## Ag21Sr2Cs7 (R-3m)
ML-GGA-PBEsol results
bulk modulus: 22.6 GPa